Estimated by a model fitted to DFT

{"compound": "tetragonal ZrO2", "system": "interstitial La with charge +3", "method": "ML-HSE06", "activation energy for migration [eV]": 2.31}
{"compound": "Ge", "space_group": "Fd-3m", "system": "vacancy-mediated Si diffusion, diamond-cubic, on Ge's site, paired with a vacancy of Ge, charge -1", "method": "estimated HSE06", "long-range migration barrier [eV]": 1.16}
{"compound": "HfO2", "space_group": "P21/c", "system": "C_i with charge 0, monoclinic", "method": "ML-r2SCAN", "migration energy [eV]": 2.17}